ML-r2SCAN with hybrid band edges gives Si3Ge with a Ti0.8Al0.2O1.9 overlayer (remark: a learned potential made the glass; this method failed a lab check) a conduction band offset (barrier for electrons) of 0.4 eV. ML-r2SCAN+rVV10 predicts that tin(100) on zircon-structured zirconium silicate (101) (remark: this method failed a lab check) has a work of interfacial separation per unit area of 0.7 J m⁻². ML-r2SCAN+rVV10 with HSE06 band edges gives the CaCd2P2(0001)/magnesium fluoride (110) heterojunction a valence band offset of CaCd2P2 with respect to MgF2 of 6.8 eV. ML-HSE gives C6H6AgLiN4 in P21/c a predicted band gap of 4.9 eV. ML-r2SCAN, quasi-harmonic to first order predicts that SnGaAu in No. 129 has a r2SCAN-calculated average linear thermal expansivity at T = 300 K of 19 ×10⁻⁶ K⁻¹. ML-GGA-PBEsol gives the (11-23) surface of Zn6Ga4AgGe4 in R-3 a WF of 4.3 eV. ML-r2SCAN+rVV10 gives C3H5F5O2S in No. 14 an electron effective mass of 4 m₀. ML-r²SCAN predicts that FeO2H in No. 36 has a static dielectric constant κ of 14. ML-HSE06 with spin–orbit coupling gives the AlGaN (Al content 75%)–InAlN (In content 12.5%) heterointerface, pseudomorphic on Al0.375Ga0.625N(0001) (remark: this method failed a lab check) a valence band offset of Al0.75Ga0.25N with respect to In0.125Al0.875N of 0.0 eV. ML-r2SCAN+rVV10 gives BeI2 in No. 148 (remark: without LO-TO splitting) a top zone-centre optical mode of 531 cm^-1. ML-r²SCAN gives the In2Pt2As(10-10) surface in No. 156 a surface energy σ of 0.8 J m⁻². ML-r²SCAN predicts that PtCoAlGe in No. 85 has a plasma energy of 3.5 eV. ML-r²SCAN gives TlAgSiF6 in P3m1 a predicted band gap of 4.1 eV. ML-r²SCAN gives La4ZrCu4Sn7Rh4 in P-62m a K0 of 104 GPa. ML-r2SCAN with HSE06 band edges predicts that Nb6C5 on Ge(110) (remark: this method failed a lab check) has an n-type SBH of 0.5 eV. ML-r2SCAN with HSE06 band edges predicts that a Gd-on-Ca antisite (GdCa) in Gd14Ca11O32 in No. 5 (at the allowed chemical potentials that minimize its formation energy) (remark: further charges may be stable) has a defect formation energy with EF halfway between the VBM and CBM of -1.8 eV. ML-r²SCAN predicts that crystalline Zr3Pb on amorphous Al2O3 (remark: a learned potential made the glass) has an unrelaxed W_sep of 2.9 J m⁻². ML-r2SCAN+U and HSE06 gives CrScCoO4 in No. 91 an electronic contribution to the dielectric constant of 4.3. ML-r2SCAN+rVV10 with HSE06 band edges predicts that a ZrMo2(100) contact on erbium oxyselenide (0001) (remark: this method failed a lab check; 4f levels left out) has an n-type SBH of 1.0 eV. ML-r2SCAN+rVV10 predicts that C12H9ClFNO3 in No. 2 has an electron effective mass of 8 m₀. ML-r2SCAN+rVV10 predicts that Zr3O(0001)/nickel arsenide (10-10), coincidence cell 2 (remark: this method failed a lab check) has an interface separation energy of 3.5 J m⁻². ML-r2SCAN+rVV10 predicts that amorphous Hf–Zr–La–O–N (22.6 at.% Hf, 11.9 at.% Zr, 3.8 at.% La, 35.1 at.% O and 26.5 at.% N) (remark: a learned potential made the glass) has a Young's modulus of elasticity of 145 GPa. ML-r2SCAN+rVV10 predicts that the InRb3Cs2Se3S12(110) surface in No. 10 (from the bulk band edges) has an ionization potential of 4.6 eV. ML-r²SCAN predicts that Sn10Ir4Pr5 in No. 127 has an E_f of -0.7 eV atom⁻¹. ML-r2SCAN+rVV10 predicts that C8H6N2O2 in No. 2 has an electron effective mass of 4 m₀. ML-r2SCAN+rVV10 predicts that GaInAsP in No. 160 has a modulus of rigidity of 38 GPa. ML-RPBE predicts that the (100) surface of Fe13Al3 in Pm-3m has a RPBE adsorption energy of CO of -1.6 eV. ML-r²SCAN gives Ga2Nb5Sb2 in No. 64 an E_f of -0.4 eV atom⁻¹. ML-r2SCAN+rVV10 predicts that amorphous AsSbSe (atomic ratio As:Sb:Se = 10:24:66) (remark: a learned potential made the glass) has a formation energy relative to the pure elements of -0.1 eV atom⁻¹. ML-r2SCAN+rVV10 predicts that the neutral Cl vacancy (VCl) in BeCa6NaCl14 in No. 64 (Cl-rich limit) has a formation energy of 4.6 eV. ML-r2SCAN+rVV10 with HSE06 band edges gives the ScPtSb(110)/magnesium hydride (110) heterojunction, coincidence cell 2 a valence band offset of ScPtSb with respect to MgH2 of 3.6 eV. ML-r2SCAN+rVV10 gives C14H17NO5 in No. 4 a predicted band gap of 3.5 eV.